| compound | symmetry | method | imaginary part of the interband dielectric function at 2 eV |
|---|---|---|---|
| Ca2NiSn8 | Pm-3m, No. 221 | ML-DFT (r2SCAN) | 21 |
| BaCu2As2 | C2/c | ML-DFT (r2SCAN) | 8 |
| NaAu3 | P4/mmm, No. 123 | ML-DFT (r2SCAN) | 5.6 |
| Nb3O2Te | P63/mmc, No. 194 | ML-DFT (r2SCAN) | 23 |
| TaNiPtCu | I-4m2, No. 119 | ML-DFT (r2SCAN) | 25 |
| Ba2Sr4Sb3F2 | I4/mmm, No. 139 | ML-r2SCAN+rVV10 | 2.3 |
| RuRhHf | Pnma, No. 62 | ML-DFT (r2SCAN) | 26 |
| NbNiBa | F-43m | ML-DFT (r2SCAN) | 19 |
| pyrite-type CuS2 | - | ML-DFT (r2SCAN) | 1.6 |
| Nb2CrB2 | P4/mbm, No. 127 | ML-DFT (r2SCAN) | 25 |
| Ag3Au12Sb | P4/mmm, No. 123 | ML-DFT (r2SCAN) | 8 |
| Cu6C5N | P3m1, No. 156 | ML-r2SCAN+rVV10 | 6.5 |
| TiGe5Rh6 | Cm, No. 8 | ML-DFT (r2SCAN) | 22 |
| Ca12Ho2Cr9Ga2Si3 | Pmm2, No. 25 | ML-DFT (r2SCAN) | 15 |
| In3SnSe4 | I4/mmm, No. 139 | ML-r2SCAN+rVV10 | 5.9 |
| MgTi2MnPt2Rh2 | Pmm2 | ML-DFT (r2SCAN) | 23 |